Values estimated by a neural network for known or invented materials (not simulated directly):

Calculations on AuRu6Sn2Zn2Mn (space group Cmmm) with ML-r2SCAN meta-GGA yield an ε_2 at 633 nm of 19.
With ML-r2SCAN meta-GGA, we obtain for Y6NSe3S2 (space group C2/m) an ε_2 at 633 nm of 7.
With ML-r2SCAN meta-GGA, we obtain for Sn4Ni15Mn (space group P4/mmm) an ε_2 at 633 nm of 23.
Calculations on La3Ir3Mg2 (space group Cmcm) with ML-r2SCAN meta-GGA yield an ε_2 at 633 nm of 21.
With ML-r²SCAN+U, we obtain for GaCu3Se6 (space group Cmmm) an ε_2 at 633 nm of 11.
With ML-r2SCAN meta-GGA, we obtain for Ni2Sr3H9 (space group Immm) an ε_2 at 633 nm of 2.
With ML-r2SCAN meta-GGA, we obtain for Ir5ZnY12 (space group Immm) an ε_2 at 633 nm of 19.
With ML-r2SCAN meta-GGA, we obtain for NbZrGe (space group Pnma) an ε_2 at 633 nm of 22.
With ML-r2SCAN meta-GGA, we obtain for AlNiY3 (space group P2_1/m) an ε_2 at 633 nm of 17.
With ML-r2SCAN meta-GGA, we obtain for PdNiRuIn (space group Cmce) an ε_2 at 633 nm of 24.
Calculations on BaNi3Y2 (space group Pn-3) with ML-r2SCAN meta-GGA yield an ε_2 at 633 nm of 19.
With ML-r2SCAN meta-GGA, we obtain for Pt2IrFe5 (space group I4/mmm) an ε_2 at 633 nm of 21.
Calculations on Ba8NiSc2 (space group P4/mmm) with ML-r2SCAN meta-GGA yield an ε_2 at 633 nm of 11.
Calculations on IrYLa2Ba (space group P4/mmm) with ML-r2SCAN meta-GGA yield an ε_2 at 633 nm of 16.
Calculations on ZnPd2Hf3 (space group P4/mmm) with ML-r2SCAN meta-GGA yield an ε_2 at 633 nm of 16.
Calculations on LaNi2Zn (space group Pnma) with ML-r2SCAN meta-GGA yield an ε_2 at 633 nm of 24.
Calculations on Pd8ScSi2 (space group Immm) with ML-r2SCAN meta-GGA yield an ε_2 at 633 nm of 22.
Calculations on Ba3Au4Sn4 (space group Immm) with ML-r2SCAN meta-GGA yield an ε_2 at 633 nm of 12.
With ML-r2SCAN meta-GGA, we obtain for In4Ag4Sc5 (space group I4/m) an ε_2 at 633 nm of 18.
Calculations on Zn8Rh3 (space group C2/m) with ML-r2SCAN meta-GGA yield an ε_2 at 633 nm of 15.
With ML-r2SCAN meta-GGA, we obtain for InZr4Sc3 (space group Amm2) an ε_2 at 633 nm of 21.
With ML-r²SCAN+rVV10, we obtain for Ta3In2Se6 (space group P-6m2) an ε_2 at 633 nm of 8.
Calculations on Ni7Si3 (space group P-1) with ML-r2SCAN meta-GGA yield an ε_2 at 633 nm of 18.
With ML-r2SCAN meta-GGA, we obtain for Au5PtIr2La10 (space group I4/mmm) an ε_2 at 633 nm of 13.
With ML-r2SCAN meta-GGA, we obtain for BiInPt4 (space group F-43m) an ε_2 at 633 nm of 30.
With ML-r2SCAN meta-GGA, we obtain for InAuRuSc2 (space group P2_1/m) an ε_2 at 633 nm of 21.
With ML-r2SCAN meta-GGA, we obtain for La2Pd2Pt4P (space group I4/mmm) an ε_2 at 633 nm of 14.
Calculations on Cu4ScBa2Si3 (space group P-4m2) with ML-r2SCAN meta-GGA yield an ε_2 at 633 nm of 14.
With ML-r2SCAN meta-GGA, we obtain for Ta2TiN5 (space group I4/mmm) an ε_2 at 633 nm of 7.
Calculations on In5CoZr (space group P4/mmm) with ML-r2SCAN meta-GGA yield an ε_2 at 633 nm of 24.
With ML-r²SCAN+rVV10, we obtain for Co2Bi2LaO4Se2 (space group I4/mmm) an ε_2 at 633 nm of 4.
Calculations on FeNb2Zr3 (space group P4/mmm) with ML-r2SCAN meta-GGA yield an ε_2 at 633 nm of 20.